At the ML-HSE06 + SOC level, the InP0.25As0.75/aluminum antimonide heterojunction on In0.625Al0.375As(001) (remark: this method failed a lab check) shows a valence band offset of InAs0.75P0.25 with respect to AlSb of -0.4 eV.